Estimates for ideal, clean interfaces

Q: What does surrogate r2SCAN+rVV10 give for cubic BaF₂(110) on top of cubic SrTe(100)?
A: The work of separation per unit area is 0.4 J m⁻².

Q: What does surrogate r2SCAN+rVV10 give for cubic ThN(100) on top of cubic TbHg(111)?
A: The work of separation per unit area is 2 J m⁻².

Q: What does surrogate r2SCAN+rVV10 give for P41212 TeO2(110) on Pnma BaCl2(001)?
A: The work of separation per unit area is 0.5 J m⁻².

Q: What does surrogate r2SCAN+rVV10 give for CsCl-type LiTl(100) on top of tetragonal Ta₅Si₃(110)?
A: The work of separation per unit area is 2.6 J m⁻².